Compound; Symmetry; Functional; Ideal solar conversion efficiency of a 0.5 micron thick PV cell without phonon-assisted absorption [%]
rhombohedral LiNaB2H8; R-3m, rhombohedral; ML-r2SCAN shifted to the HSE06 gap; 0.0
trigonal Al2Fr2Sb2O7; P-3m1, trigonal; ML-r2SCAN shifted to the HSE06 gap; 0.1
orthorhombic ordered TiI0.5Cl2.5; Amm2, orthorhombic; ML-r2SCAN+U+rVV10 shifted to the HSE06 gap; 9.7
tetragonal Zr4O5N2; I4cm, tetragonal; ML-r2SCAN shifted to the HSE06 gap; 0.1
triclinic PbGe2O11Sb2; P-1, triclinic; ML-r2SCAN+rVV10 shifted to the HSE06 gap; 9.6
CsCrZnS3; Cmcm; ML-r2SCAN+rVV10 shifted to the HSE06 gap; 11.8
orthorhombic sodium digermanate (Na2Ge2O5); Pna21, orthorhombic; ML-r2SCAN shifted to the HSE06 gap; 0.0
monoclinic MoTl2I5Cl; C2, monoclinic; ML-r2SCAN+U+rVV10 shifted to the HSE06 gap; 22.0
YNi2S4; C2/c; ML-r2SCAN+U shifted to the HSE06 gap; 26.2
orthorhombic tin vanadium bromide Sn3VBr8; Pnma, orthorhombic; ML-r2SCAN+U+rVV10 shifted to the HSE06 gap; 3.9
orthorhombic K2CsBO3; Pmmn, orthorhombic; ML-r2SCAN shifted to the HSE06 gap; 0.0
rhombohedral In3FrAt4Cl8; R-3m, rhombohedral; ML-r2SCAN+rVV10 shifted to the HSE06 gap; 12.1
VAl35As18P18; Pm; ML-r2SCAN shifted to the HSE06 gap; 13.2
monoclinic rubidium plutonium tin selenide RbPuSnSe3; P21/m, monoclinic; ML-r2SCAN+rVV10 shifted to the HSE06 gap; 24.2
monoclinic barium molybdenum selenide Ba5Mo3Se13; Pc, monoclinic; ML-r2SCAN+U shifted to the HSE06 gap; 27.0
Gd2CuO4; I4/mmm; ML-r2SCAN shifted to the HSE06 gap; 2.8